Surrogate-model predictions

## 4H-SiC, single Pt atom replacing C immediately neighbouring substitutional F on the Si site
surrogate HSE06 results
remark: shallow levels aren't counted
+1/0 charge-state transition energy above the VBM: 1.46 eV

## wurtzite AlN [P63mc], Fe_Al-Ti_Al complex
ML-HSE06 results
remark: shallow levels aren't counted
thermodynamic charge transition level (+1/0) from the valence band: 2.6 eV

## ZrN, Zr-site Sn with an adjacent Zr vacancy, rock-salt
ML-r2SCAN results
migration barrier: 3.58 eV

## monoclinic HfO2 [P21/c], Ta_Hf-Ti_Hf pair
estimated HSE06 results
pair binding energy at total charge +2: -0.12 eV

## zircon, ZrSiO4, As_int in charge state +3
ML-HSE06 results
migration barrier: 1.29 eV

## bulk 2H-WS2, Li on W's site next to Mo on W's site
surrogate HSE06 results
remark: shallow levels aren't counted
transition level below conduction band (0/-1): 1.27 eV

## ZB GaAs, Cl substituting for As paired with O replacing an As atom
ML-predicted HSE06 results
remark: shallow levels aren't counted
thermodynamic charge transition level (+3/+1) from the valence band: 0.26 eV

## fluorite CaF2, Ag_Ca-Hf_Ca complex
ML-HSE06 results
binding energy (positive if they attract) (Ag_Ca(-1) + Hf_Ca(0) → Ag_Ca–Hf_Ca(-1)): 0.48 eV